Estimated by a model fitted to DFT

Mo-terminated Mo3Si (001) (A15 structure) covered by La (001)
functional: surrogate r²SCAN+rVV10
remark: this method has passed no lab check, and failed one on pairs that react
interfacial work of separation: 3 J m⁻²

hexagonal Li3As (10-11) covered by hexagonal C (0001)
functional: surrogate r²SCAN+rVV10
remark: this method failed a lab check: work of separation
interfacial work of separation: 0.5 J m⁻²

bcc Nb (100) covered by fcc Th (111)
functional: surrogate r²SCAN+rVV10
interfacial work of separation: 3.2 J m⁻²

cubic TmAu (110) covered by delafossite PtCoO2 (01-12)
functional: surrogate r²SCAN+rVV10
interfacial work of separation: 3.3 J m⁻²

fcc Cu (110) covered by C40 NbGe2 (10-10)
functional: surrogate r²SCAN+rVV10
interfacial work of separation: 2.8 J m⁻²

P4/mmm FePt(001) on R-3c PrAlO3(01-12)
functional: surrogate r²SCAN+rVV10
remark: this method failed a lab check: work of separation
interfacial work of separation: 2.1 J m⁻²

Fm-3m Ag(111) on P-31m CdAs2O6(10-11)
functional: surrogate r²SCAN+rVV10
remark: this method failed a lab check: work of separation
interfacial work of separation: 0.8 J m⁻²

monoclinic ZnSiO3 (100) covered by InSe (0001) (P6_3/mmc)
functional: surrogate r²SCAN+rVV10
interfacial work of separation: 0.4 J m⁻²

tetragonal TiAl3 (001) covered by cubic TbHg (110)
functional: surrogate r²SCAN+rVV10
interfacial work of separation: 2.6 J m⁻²

cubic SrS (100) covered by rutile IrO2 (100)
functional: surrogate r²SCAN+rVV10
remark: this method failed a lab check: work of separation
interfacial work of separation: 1 J m⁻²

I41md TaP(001) on P63/mmc WS2(0001)
functional: surrogate r²SCAN+rVV10
remark: this method failed a lab check: work of separation
interfacial work of separation: 1.9 J m⁻²

tetragonal FePd (001) covered by hexagonal Zr5Ge3 (10-10)
functional: surrogate r²SCAN+rVV10
interfacial work of separation: 4 J m⁻²

Pmmn RuB2(001) on Ibam SiS2(010)
functional: surrogate r²SCAN+rVV10
remark: this method failed a lab check: work of separation
interfacial work of separation: 0.9 J m⁻²

tetragonal YSi2 (001) covered by CsCl-type HoHg (110)
functional: surrogate r²SCAN+rVV10
interfacial work of separation: 2.1 J m⁻²

Pnma Sb2Se3(100) on P-3m1 SrMg2Sb2(0001)
functional: surrogate r²SCAN+rVV10
interfacial work of separation: 0.4 J m⁻²

P-3m1 Sb2Te(0001) on P21/m PbTi3O7(101)
functional: surrogate r²SCAN+rVV10
remark: this method failed a lab check: work of separation
interfacial work of separation: 0.3 J m⁻²

tetragonal SnO2 (100) covered by MAX-phase Ti2GaN (0001)
functional: surrogate r²SCAN+rVV10
remark: this method failed a lab check: work of separation
interfacial work of separation: 5.2 J m⁻²

P213 PdGa(110) on Pnma LaYO3(001)
functional: surrogate r²SCAN+rVV10
remark: this method failed a lab check: work of separation
interfacial work of separation: 1.3 J m⁻²

Pmmn RuB2(001) on P-62m Pd2Ge(11-21)
functional: surrogate r²SCAN+rVV10
interfacial work of separation: 3.3 J m⁻²

hexagonal GaN (0001)B covered by orthorhombic Hf3AlN (001)
functional: surrogate r²SCAN+rVV10
remark: this method failed a lab check: work of separation
interfacial work of separation: 3.3 J m⁻²

orthorhombic NiSi (001) covered by orthorhombic IrGe (001)
functional: surrogate r²SCAN+rVV10
interfacial work of separation: 3 J m⁻²

cubic In2O3 (110) covered by cubic VH2 (110)
functional: surrogate r²SCAN+rVV10
remark: this method failed a lab check: work of separation
interfacial work of separation: 2.4 J m⁻²

Ti(0001) on NaF(110) (rock salt structure)
functional: surrogate r²SCAN+rVV10
remark: this method failed a lab check: a work of adhesion's change between two substrates
interfacial work of separation: 1.4 J m⁻²

hcp Os (0001) covered by tetragonal Nb5Te4 (110)
functional: surrogate r²SCAN+rVV10
interfacial work of separation: 2.3 J m⁻²